At the ML-r²SCAN level, a crystalline SrMoC2 electrode on a-HfO2 (remark: a learned potential made the glass) shows an unrelaxed work of separation of 2.50 J m-2.

At the ML-r²SCAN level, a Bi3Lu electrode on a-Al2O3 (remark: a learned potential made the glass) shows an unrelaxed work of separation of 0.97 J m-2.